Neural-network predictions for materials that may not exist (not calculations):

At the ML-r2SCAN meta-GGA level, the NiGe–β-Ga₂O₃(-201) interface shows a specific interface energy γi of 1.50 J/m².
According to an ML model of the study of a defect (r2SCAN+rVV10, against HSE06's band edges), mercury at an interstitial site (Hgᵢ) in molybdenum diselenide (space group R3m) (remark: further charges may be stable) has a ΔHf of the defect at EF = E_VBM + Eg/2 in its most favorable growth limit of 3.05 eV.
According to ML-r2SCAN meta-GGA, the (2 2 1) facet of Ti₃Zn₂N (space group P4₁32) has an E_surf of 2.13 J/m².
According to ML-r2SCAN+U, ScFe₄N₆O₂₀ (space group C2) has a modulus of rigidity (G) of 26.5 GPa.
At the ML-r2SCAN+U level, Ba₂FeCrO₅ (space group P6₃/mmc) (temp. 300 K) shows a lattice thermal conductivity without isotope scattering of 5.1 W m-1 K-1.
According to ML-r2SCAN meta-GGA, the (21-30) facet of ZrFeSb (space group P6₃mc) has a work function Φ of 3.84 eV.
At the ML-r2SCAN meta-GGA level, crystalline NiRu on amorphous ZrO2 (remark: a learned potential made the glass; this method failed a lab check) shows an EWF of 4.53 eV.
At the ML-r2SCAN+rVV10 level, La₃Ni₂Sn₃ (space group Cmcm) shows a bulk modulus of 72 GPa.